Rough figures, taken from calculations and perturbed at random.

When the Zn impurity in HCP Co at T = 400 K is treated with approximate DFT (r2SCAN), the GB segregation free energy is -0.2 eV.
According to approximate hybrid DFT (HSE06), the metastable (+1/0) charge transition level below the CBM for the (Ge(Al)–Si(Al)) defect complex in α-aluminium oxide (R3̄c) equals 3.27 eV.
The approximate DFT (r2SCAN) value of the (0/−1) charge transition level above the VBM for the (Ge(Al)–Li(Al)) defect complex in AlN (aluminium nitride) is 1.07 eV.
The migration barrier for 3D percolation that approximate DFT (r2SCAN) assigns to N migration by the vacancy mechanism in SiC (F-43m, 3C, on Si's site, paired with a vacancy of Si, charge -1, unpaired electrons: 2) is 6.0 eV.
The approximate hybrid DFT (HSE06) data give the binding energy ((Zr(Ga)–Oᵢ)• formed from Zr(Ga)• + Oᵢ×, energy cost of separating the pair) for the (Zr(Ga)–Oᵢ) defect complex in beta-gallia (C2/m) as 0.84 eV.
The table lists the approximate hybrid DFT (HSE06) (0/−2) charge transition level above the VBM for the (In(Sn)–Na(Sn)) defect complex in tetragonal tin(II) oxide as about 0.52 eV.
Next is a PtSeS/ZrNI heterobilayer (remark: this method failed a lab check: barrier for holes), where approximate r2SCAN+rVV10 with HSE06 band edges puts the VBO (bottom layer relative to the top layer) at about 0.9 eV.
We consider the (O(As)–Te(As)) defect complex in GaAs (gallium monoarsenide), for which the approximate hybrid DFT (HSE06) metastable (+2/+1) charge transition level below the CBM is 0.2 eV.
